Estimates, from a fitted model

Columns: ML-estimated band gap [eV]; ML-estimated heat of formation [eV per atom]; ML-estimated melting point [kelvin]
Bi2 O1 Se2, 0.64 -0.65 988
Co6 H12 Mn6 O24, 1.63 -1.4 1096
BaNa$_2$Si$_{0.05}$Sn$_{0.95}$S$_4$ (I-42d), 3.22 -1.4 1247
O21 P3 Rb1 Sr3 Zr5, 5.38 -3.4 1991
Tm(CuSe)3, 0.90 -0.9 1357
Yb2CdO4, 4.11 -3.0 2247
Eu$_{0.97}$Er$_{0.03}$NbO$_4$, 4.55 -3.3 2009
CsTb$_{0.25}$Dy$_{0.75}$CdTe$_3$, 1.72 -1.2 1341